Surrogate-model predictions

4H-carborundum, (Mg(Si)–W(Si)) defect complex / ML-HSE06 (remark: shallow levels aren't counted) / (−1/−2) charge transition level above the VBM 2.9 eV
elemental silicon (Si), (Mn(i)–Na(i)) defect complex / ML-predicted HSE06 (remark: shallow levels aren't counted) / (+1/0) charge transition level above the VBM 1.06 eV